Predictions of a model fitted to DFT (not simulated directly).

Within ML-r2SCAN, a-Fe-Al (26 at.% Al, balance Fe) (remark: a learned potential made the glass) is found to have a mass density (ρ) of 6.42 g/cm3. Within ML-r²SCAN+rVV10, amorphous Ba67Hf28La5 oxide (remark: a learned potential made the glass) is found to have a mass density (ρ) of 6.31 g/cm3. melt-quenched amorphous phosphorus tungsten oxide (P0.79W0.21O2.605) was studied in ML-r²SCAN+rVV10 (remark: a learned potential made the glass), where its mass density (ρ) equals 3.46 g/cm3. Within ML-r2SCAN, amorphous Co69Li18Mo13 (remark: a learned potential made the glass) is found to have a mass density (ρ) of 7.52 g/cm3. Within ML-r²SCAN+rVV10, melt-quenched amorphous silicon niobium hafnium oxide (Nb/(Si+Nb+Hf) = 0.4, Hf/(Si+Nb+Hf) = 0.16) (remark: a learned potential made the glass) is found to have a mass density (ρ) of 3.94 g/cm3. amorphous P4S73Te23 was studied in ML-r²SCAN+rVV10 (remark: a learned potential made the glass), where its mass density (ρ) equals 3.10 g/cm3. Within ML-r²SCAN+rVV10, melt-quenched amorphous bismuth niobium oxide (Nb/(Bi+Nb) = 0.32) (remark: a learned potential made the glass) is found to have a mass density (ρ) of 7.31 g/cm3. a-Zr-Ni-B (13 at.% Ni and 9 at.% B, balance Zr) was studied in ML-r2SCAN (remark: a learned potential made the glass), where its mass density (ρ) equals 6.63 g/cm3. Within ML-r²SCAN+rVV10, amorphous Si72Hf28 oxide (remark: a learned potential made the glass) is found to have a mass density (ρ) of 3.90 g/cm3. melt-quenched amorphous zirconium lanthanum aluminum hafnium oxide (La/(Zr+La+Al+Hf) = 0.26, Al/(Zr+La+Al+Hf) = 0.16, Hf/(Zr+La+Al+Hf) = 0.14) was studied in ML-r²SCAN+rVV10 (remark: a learned potential made the glass), where its mass density (ρ) equals 5.98 g/cm3. Within ML-r²SCAN+rVV10, melt-quenched amorphous B-Al-O (cation ratio B:Al = 50:50) (remark: a learned potential made the glass) is found to have a mass density (ρ) of 2.52 g/cm3. melt-quenched amorphous silicon sodium aluminum oxide (Na/(Si+Na+Al) = 0.23, Al/(Si+Na+Al) = 0.19) was studied in ML-r²SCAN+rVV10 (remark: a learned potential made the glass), where its mass density (ρ) equals 2.35 g/cm3. melt-quenched amorphous Se-As-Ga-Ag (30 at.% As, 12 at.% Ga and 11 at.% Ag, balance Se) was studied in ML-r²SCAN+rVV10 (remark: a learned potential made the glass), where its mass density (ρ) equals 5.14 g/cm3. melt-quenched amorphous La-In-O (cation ratio La:In = 53:47) was studied in ML-r²SCAN+rVV10 (remark: a learned potential made the glass), where its mass density (ρ) equals 6.46 g/cm3. amorphous Ag26Si25Sb8Te41 was studied in ML-r²SCAN+rVV10 (remark: a learned potential made the glass), where its mass density (ρ) equals 5.92 g/cm3. melt-quenched amorphous tin zinc zirconium indium oxide (Zn/(Sn+Zn+Zr+In) = 0.27, Zr/(Sn+Zn+Zr+In) = 0.22, In/(Sn+Zn+Zr+In) = 0.1) was studied in ML-r²SCAN+rVV10 (remark: a learned potential made the glass), where its mass density (ρ) equals 6.16 g/cm3.